Learned estimates of DFT results for known or invented materials.

Cu<sub>2</sub>S<sub>7</sub>(100) slab (space group P2<sub>1</sub>/c, #14), from the bulk band edges by ML-r2SCAN+rVV10 → valence band maximum below the vacuum level 5.16 eV
RuB<sub>2</sub>(110) (Pmmn)/Bi<sub>2</sub>Te<sub>3</sub>(0001) (R-3m) interface by ML-r2SCAN+rVV10 with HSE06 band edges (remark: this method failed a lab check) → Schottky barrier Φ<sub>n</sub> -0.71 eV
ScGa<sub>7</sub>In<sub>2</sub>As<sub>10</sub> (space group P1, #1) by ML-r2SCAN+rVV10 → incompressibility 69 GPa
NiSrSi (space group P4/nmm, #129) by ML-r2SCAN+rVV10 → plasma energy 4.10 eV